A fitted model's guesses for known or invented materials.

AlSb/Ga0.875In0.125Sb heterojunction, coherently strained to (110)-oriented InAs / ML-HSE06+SOC (remark: this method failed a lab check) / valence band step from In0.125Ga0.875Sb to AlSb -0.48 eV
GaAs/Al0.375Ga0.625As0.0625P0.9375 heterojunction, coherently strained to (001)-oriented InP / ML-HSE06+SOC (remark: this method failed a lab check) / valence band step from Al0.375Ga0.625As0.0625P0.9375 to GaAs 0.40 eV
Al0.0625Ga0.9375As0.5625Sb0.4375/Al0.625Ga0.375As0.5625Sb0.4375 on AlAs0.875Sb0.125(001) / ML-HSE06+SOC (remark: this method failed a lab check) / valence band step from Al0.625Ga0.375As0.5625Sb0.4375 to Al0.0625Ga0.9375As0.5625Sb0.4375 0.26 eV
Ga0.8125In0.1875As/Al0.125In0.875As heterojunction, coherently strained to (001)-oriented GaAs / ML-HSE06+SOC (remark: this method failed a lab check) / valence band step from In0.875Al0.125As to In0.1875Ga0.8125As -0.16 eV
ZnS0.6875Te0.3125/ZnS0.375Se0.625 on Si0.4375Ge0.5625(001) / ML-HSE06+SOC (remark: this method failed a lab check) / valence band step from ZnS0.375Se0.625 to ZnS0.6875Te0.3125 0.54 eV
Mg0.9375Hg0.0625Te/Mg0.375Cd0.625Te heterojunction, coherently strained to (001)-oriented CdTe / ML-HSE06+SOC (remark: this method failed a lab check) / valence band step from Cd0.625Mg0.375Te to Hg0.0625Mg0.9375Te -0.33 eV
In0.875Ga0.125As/In0.1875Al0.8125As on GaAs(001) / ML-HSE06+SOC (remark: this method failed a lab check) / valence band step from In0.1875Al0.8125As to In0.875Ga0.125As 0.66 eV
Cd0.8125Zn0.1875Se/In0.1875Al0.8125As0.5P0.5 heterojunction, coherently strained to (001)-oriented InAs / ML-HSE06+SOC (remark: this method failed a lab check) / valence band step from In0.1875Al0.8125As0.5P0.5 to Zn0.1875Cd0.8125Se -0.56 eV